Output of a DFT surrogate.

With ML-r2SCAN and r2SCAN+rVV10, we obtain for tetragonal Cu₂InAlS₄ (I4̄2m, no. 121) a total (electronic + ionic) dielectric constant of 9.4. With ML-r2SCAN and r2SCAN+rVV10, we obtain for monoclinic ZrTe₂S (P2₁/m, no. 11) a total (electronic + ionic) dielectric constant of 18.4. Calculations on triclinic RbFeP₃O₉ (P1, no. 1) with ML-DFT (r2SCAN) yield a total (electronic + ionic) dielectric constant of 6.35. With ML-r2SCANh, we obtain for C4H9N3O6 (P1) a total (electronic + ionic) dielectric constant of 4.14.